Estimates for ideal, clean interfaces

estimated r2SCAN+rVV10 predicts that Tl(10-10) (P63/mmc)/Cu(100) (Fm-3m) has a separation work of 1.76 J/m^2.
estimated r2SCAN+rVV10 gives V3Sb(111) (Pm-3n)/Mo2GaC(0001) (P63/mmc) a separation work of 4.79 J/m^2.
estimated r2SCAN+rVV10 predicts that a Mo(110) coating on rock salt-type KBr(001) (remark: this method failed a lab check: a work of adhesion's change between two substrates) has an ideal work of separation (W_sep) of 0.52 J/m^2.
estimated r2SCAN+rVV10 predicts that an Ir(111) coating on FeSi-type RhSi(110) (remark: this method has passed no lab check, and failed one on pairs that react) has an ideal work of separation (W_sep) of 3.89 J/m^2.
estimated r2SCAN+rVV10 predicts that NbN(10-11) (P-6m2)/TaO2(100) (P42/mnm) has a separation work of 2.58 J/m^2.
estimated r2SCAN+rVV10 gives Zr3Al3C5(0001) (P63/mmc)/SrPd2(111) (Fd-3m) a separation work of 2.58 J/m^2.
estimated r2SCAN+rVV10 predicts that Fm-3m Ir2P(111) on P63/mmc TiSe(10-10) has a separation work of 2.33 J/m^2.
estimated r2SCAN+rVV10 gives P4/mmm FePt(101) on P63/mmc Tl(10-10) a separation work of 2.03 J/m^2.
estimated r2SCAN+rVV10 gives Pnma GdScO3(100) on Pnma LaCrO3(100) a separation work of 3.36 J/m^2.
estimated r2SCAN+rVV10 predicts that Ru4Si3(010) (Pnma)/ZnSnF6(01-12) (R-3) (remark: this method failed a lab check: work of separation) has a separation work of 0.62 J/m^2.
estimated r2SCAN+rVV10 gives Fd-3m ZrMo2(110) on P21/m Bi2In4S9(001) (remark: this method failed a lab check: work of separation) a separation work of 3.43 J/m^2.
estimated r2SCAN+rVV10 gives YH2(110) (Fm-3m)/SnF3(100) (Fm-3m) (remark: this method failed a lab check: work of separation) a separation work of 2.59 J/m^2.
estimated r2SCAN+rVV10 predicts that Cu15Si4(100) (I-43d)/Pb(100) (Fm-3m) has a separation work of 1.61 J/m^2.
estimated r2SCAN+rVV10 gives Nb(110) (Im-3m)/Ru7B3(11-20) (P63mc) a separation work of 5.95 J/m^2.
estimated r2SCAN+rVV10 predicts that MoC(11-20) (P-6m2)/Ca2SiO4(010) (Pnma) (remark: this method failed a lab check: work of separation) has a separation work of 1.68 J/m^2.
estimated r2SCAN+rVV10 gives LaS(100) (Fm-3m)/TiO2(100) (P42/mnm) (remark: this method failed a lab check: work of separation) a separation work of 1.55 J/m^2.
estimated r2SCAN+rVV10 gives Sc2C(0001) (P-3m1)/Li(100) (Im-3m) a separation work of 1.36 J/m^2.
estimated r2SCAN+rVV10 gives Ca(111) (Fm-3m)/Ge(100) (Fd-3m) (remark: this method failed a lab check: work of separation) a separation work of 2.63 J/m^2.
estimated r2SCAN+rVV10 gives LiO(10-10) (P63/mmc)/Ba2NF(01-12) (R-3m) a separation work of 0.72 J/m^2.
estimated r2SCAN+rVV10 gives SrSn(111) (Cmcm)/YB2(10-11) (P6/mmm) a separation work of 1.37 J/m^2.
estimated r2SCAN+rVV10 gives W(111) (Pm-3n)/CoGe(110) (C2/m) a separation work of 5.33 J/m^2.
estimated r2SCAN+rVV10 gives a Ni(111) coating on fluorite-type NiSi2(110) (remark: this method has passed no lab check, and failed one on pairs that react) an ideal work of separation (W_sep) of 4.08 J/m^2.
estimated r2SCAN+rVV10 predicts that a Cr(110) coating on rutile-type RuO2(101) (remark: this method has passed no lab check, and failed one on pairs that react) has an ideal work of separation (W_sep) of 4.46 J/m^2.
estimated r2SCAN+rVV10 predicts that TiRe(100) (Pm-3m)/Ba3SiO5(001) (I4/mcm) (remark: this method failed a lab check: work of separation) has a separation work of 1.62 J/m^2.